Provenance: each value below was estimated by a machine-learned model emulating the named method, and none was calculated or measured. Some random noise has been added.

Note on the Nb_i-O_Se complex in 2H-tungsten(IV) selenide: binding energy of the complex for neutral pair from neutral constituents (> 0 is attractive) with ML-estimated DFT-HSE06 is 1.6 eV.
What does ML-estimated DFT-HSE06 give for the pairing energy (isolated defects minus complex) for neutral defects of a vacancy of Si next to interstitial Ni in HfSiO4 (I41/amd)? 9.2 eV.
The table lists the ML-estimated DFT-HSE06 binding energy (positive if they attract) (between neutral defects) for the vacancy-selenium pair (v_B–Se_N) in h-boron nitride as 8.9 eV.
System: the As–F complex (As_{O}–F_{O}) in rutile (TiO₂); functional: ML-estimated DFT-HSE06; binding energy Eb (neutral defects, positive if bound): 0.80 eV.
With exchange and correlation described by ML-estimated DFT-HSE06, the complex binding energy for neutral defects (isolated defects minus complex) for a defect pair of substitutional chlorine on the nitrogen site and a vanadium interstitial in boron nitride (#216) is 1.1 eV.
The ML-estimated DFT-HSE06 pairing energy (neutral pair from neutral constituents, > 0 is attractive) for the C_Cu-Br_O complex in cuprite Cu2O is 0.67 eV.
For the binding energy (neutral pair from neutral constituents, positive = bound) of a defect pair of the Na interstitial and the Ta interstitial in c-BN, ML-estimated DFT-HSE06 yields about 3.93 eV.
Within ML-estimated DFT-HSE06, the binding energy of the complex (neutral pair from neutral constituents, energy released on pairing) for In on La's site next to interstitial Cu in rhombohedral LaAlO3 (R-3c) comes to 2.20 eV.
Entry for a pair made of H in an interstitial position and Li in an interstitial position in cubic BAs (F-43m, no. 216): ML-estimated DFT-HSE06 binding energy (positive if they attract) (between neutral defects) = 1.4 eV.
At the ML-estimated DFT-HSE06 level, the pairing energy (positive = bound) for neutral defects for an As–N defect pair (As_O–N_i) in beta-Ga2O3 (C2/m, No. 12) is 0.7 eV.
Q: What is the ML-estimated DFT-HSE06 binding energy (neutral pair from neutral constituents, energy released on pairing) for a Sn–W defect pair (Sn_N–W_N) in sinoite (Si₂N₂O)? A: 1.8 eV.
Evaluating the E_bind for neutral defects (energy released on pairing) for Ti in an interstitial position paired with a Bi-for-N substitution in beta-Si3N4 with ML-estimated DFT-HSE06 gives -0.4 eV.
